ML-r²SCAN gives CuIn2AsS2 (I-4m2) a vibrational free energy at 200 K of 4.0 meV/atom.